Estimated by a model fitted to DFT

formula; method; remark; work of separation [J/m²]
C2/m TaAs2(20-1) on P-6m2 MoP(0001); ML-predicted r2SCAN+rVV10; -; 4.17
film of ZrB2 (10-11) on Lu2SiO5 (20-1); ML-predicted r2SCAN+rVV10; this method failed a lab check: work of separation; 1.39